Estimates from a network trained on simulations for possibly hypothetical materials:

ML-r2SCAN+U predicts that the Bi$_2$Cu(SeO$_3$)$_4$(100) surface [No. 14] (from the bulk band edges) has an IP of 6.91 eV.